Estimates only: a machine-learned model predicted what each named method would give, and no value below is a calculation or measurement. Some random noise has been added.

For Ni on In's site next to Si on O's site in bixbyite In2O3 (Ia-3), we find the ML-estimated DFT-HSE06 complex binding energy (neutral pair from neutral constituents, positive = bound) to be about 2.66 eV.
The ML-estimated r2SCAN+rVV10 functional places the relaxed work of separation (cost per unit area of detaching the film, with the impurity on the more favourable face) for Cu(111) in contact with B-terminated MgB2(10-14) (aluminium diboride type) across an interface containing 5.8 sulfur atoms per square nanometre (remark: this method has passed no lab check, and failed one on pairs that react) at 1.7 J/m2.
In ML-estimated DFT-HSE06, the complex binding energy for neutral defects (isolated defects minus complex) associated with the W_i-Ni_Ge complex in diamond-cubic Ge is 1.8 eV.
ML-estimated DFT-HSE06 puts the pair binding energy (energy cost of separating the pair) for neutral defects for a complex of a silver interstitial and substitutional zinc in Si at 1.3 eV.
Our ML-estimated DFT-HSE06 estimate of the pair binding energy for neutral pair from neutral constituents (positive if bound) for a complex of Na in an interstitial position and a Sc-on-Si substitution in zinc-blende Si₀.₅Ge₀.₅ (an ordered alloy) is 1.54 eV.
We consider CuAu(101) bonded to YB6(111) (calcium hexaboride type) with a sheet density of 1.1e15 oxygen atoms per cm² in between (remark: not checked against measurements), for which the ML-estimated DFT-r2SCAN relaxed interfacial work of separation is 0.1 J/m2.
The value we adopt for the ML-estimated DFT-HSE06 binding energy (positive if they attract) (between neutral defects) of Sr on Ti's site next to Zn on Ti's site in anatase TiO2 (I41/amd) is -1.00 eV.
Using ML-estimated DFT-HSE06, we find that the binding energy (positive if they attract) (between neutral defects) for Sc on Al's site next to Sr on Al's site in theta-Al2O3 (C2/m) is -0.1 eV.
For the complex binding energy (energy released on pairing) for neutral pair from neutral constituents of a substitutional Mo dopant adjacent to N at an interstitial site in germanium (Ge), ML-estimated DFT-HSE06 yields 2.5 eV.
Note that the ML-estimated DFT-HSE06 binding energy (positive if they attract) (between neutral defects) for Bi on the W site neighboring a Cl interstitial defect in 2H-WSe₂ is 0.6 eV.
Q: What is the ML-estimated DFT-HSE06 Eb for neutral defects (energy cost of separating the pair) for La on Al's site next to interstitial Co in wurtzite AlN (P63mc)? A: 0.1 eV.
